Crystal, Symmetry, Theory, Interband ε2 (5 eV)
Ta4CuPt, I422, ML-DFT-r2SCAN, 11.2
SrMgPt2Al, I-4m2, ML-DFT-r2SCAN, 4.14
tetragonal Sr3Sn4Sb, "I4/mcm, No. 140", ML-DFT-r2SCAN, 5.82
orthorhombic Ti12Zn10CoMo, "Cmmm, No. 65", ML-DFT-r2SCAN, 7.82
orthorhombic In2Al, "Cmmm, No. 65", ML-DFT-r2SCAN, 0.831
cubic Y6Sc2N, "Fm-3m, No. 225", ML-DFT-r2SCAN, 4.38
trigonal Ba3CrIn2O6, "P-3m1, No. 164", ML-DFT-r2SCAN, 3.02
tetragonal Nb5Ga4, "I4/m, No. 87", ML-DFT-r2SCAN, 11.2